A fitted model's guesses for materials that may not exist (not calculations)

[ML-r2SCAN] lithium gallium oxide (P2_1), (0 0 1) slab: ionization potential = 6.4 eV